Surrogate-model predictions for real and hypothetical materials

Within ML-DFT (r2SCAN), a CdNb gate electrode on SiO2 (remark: a learned potential made the glass; this method failed a lab check) is found to have a Φ_m,eff of 3.79 eV. Within ML-r2SCAN+rVV10, In2Au2Ba (111) in Pnma, No. 62 is found to have a work function of 3.28 eV. the cubic Si(100)/cubic CsPbCl3(100) heterointerface was studied in ML-r2SCAN+rVV10 with HSE06 band edges, where its VBO (film relative to the substrate) equals 0.12 eV. non-crystalline Ti21.9Nb7.1Si3.2O67.8 was studied in ML-r2SCAN+rVV10 (remark: a learned potential made the glass), where its energy of formation equals -3.15 eV atom⁻¹. Within ML-r2SCAN with HSE06 band edges, S replacing F in RbMgF3 (rubidium magnesium fluoride) in P6_3/mmc, No. 194 (remark: further charges may be stable) is found to have a transition level ε(+/0) measured from the VBM of 2.89 eV. BeNiO2 (110) in I-42d, No. 122 was studied in ML-r2SCAN+rVV10, where its E_surf equals 1.58 J/m^2. Within ML-r2SCAN+rVV10 with HSE06 band edges, P-43m Cu3TaS4(110) on I-42d ZnCN2(110) is found to have a VBO (film relative to the substrate) of 1.39 eV. Within ML-r2SCAN+rVV10 with HSE06 band edges, the rock-salt NaH(100)/HfO2(001) [Pbca] heterointerface, lattice match 2 is found to have a VBO (film relative to the substrate) of 1.52 eV.